Rough figures, taken from calculations and perturbed at random

{"compound": "AlN", "system": "S–S complex (S_N–S_N)", "method": "approximate HSE06", "(2+/1+) defect level above the top of the valence band [eV]": 5.21}
{"compound": "monoclinic Ga2O3", "system": "N–C complex (N_O–C_O)", "method": "approximate HSE06", "pairing energy (energy cost of separating the pair) for E_F = E_v + E_g/2 [eV]": 2.97}
{"compound": "4H-SiC", "space_group": "P63mc", "system": "O–S complex (O_i–S_C)", "method": "approximate HSE06", "pairing energy (energy cost of separating the pair) for neutral defects [eV]": 2.18}
{"compound": "sinoite (Si2N2O)", "system": "Si vacancy", "method": "approximate HSE06", "remark": "a lower state of v_Si(+1) may be missing; v_Si can rearrange into a lower defect", "(1+/0) defect level above the top of the valence band [eV]": 1.1}
{"compound": "C", "space_group": "Fd-3m", "system": "B on C's site next to Si on C's site", "method": "approximate HSE06", "pairing energy (energy cost of separating the pair) for (B_C-Si_C)′ from B_C′ + Si_C× [eV]": -1.13}
{"compound": "GaAs", "system": "In–Ga complex (In_Ga–Ga_As)", "method": "approximate HSE06", "(1+/0) defect level above the top of the valence band [eV]": 0.09}
{"compound": "Si", "system": "C–Zn complex (C_i–Zn_Si)", "method": "approximate HSE06", "remark": "Zn_Si–C_i can rearrange into a lower defect", "(1-/2-) defect level below the bottom of the conduction band [eV]": 0.01}
{"compound": "o-HfO2", "space_group": "Pca21", "system": "H–vacancy complex (H_i–V_Hf)", "method": "approximate HSE06", "(1-/3-) defect level above the top of the valence band [eV]": 1.74}
{"compound": "MgO", "system": "vacancy–Li complex (V_O–Li_Mg)", "method": "approximate HSE06", "(1+/0) defect level above the top of the valence band [eV]": 3.06}
{"compound": "2H-WSe2", "system": "O–Mo complex (O_Se–Mo_W)", "method": "approximate HSE06", "pairing energy (energy cost of separating the pair) for (Mo_W-O_Se)× from Mo_W× + O_Se× [eV]": -0.32}
{"compound": "anatase TiO2", "space_group": "I41/amd", "system": "vacancy–F complex (V_O–F_O)", "method": "approximate HSE06", "pairing energy (energy cost of separating the pair) for neutral defects [eV]": -0.38}
{"compound": "In2O3", "space_group": "Ia-3", "system": "migration of the F_O–V_O pair, bixbyite, q=+3", "method": "approximate r²SCAN", "remark": "The guest and the vacancy have formal charges of one sign, so they may repel, and be kept together only by the definition", "E_mig for 3D diffusion [eV]": 0.98}
{"compound": "InP", "system": "migration of the Be_In–V_In pair, q=-4", "method": "approximate r²SCAN", "remark": "The guest and the vacancy have formal charges of one sign, so they may repel, and be kept together only by the definition", "E_mig for 3D diffusion [eV]": 2.33}
{"compound": "α-quartz GeO2", "space_group": "P3121", "system": "vacancy–vacancy complex (V_O–V_O)", "method": "approximate HSE06", "pairing energy (energy cost of separating the pair) for n-type limit, E_F = E_c [eV]": 0.2}
{"compound": "BN", "space_group": "F-43m", "system": "F migration by the interstitial mechanism, zinc-blende, charge +1", "method": "approximate HSE06", "remark": "r2SCAN's barrier changed by +0.38 eV from the smaller supercell to the larger, so it may not be converged in the cell's size", "E_mig for 3D diffusion [eV]": 2.15}
{"compound": "GaN", "system": "Ge interstitial migration, q=+2", "method": "approximate HSE06", "migration energy barrier E_m parallel to the (0 0 1) plane [eV]": 0.65}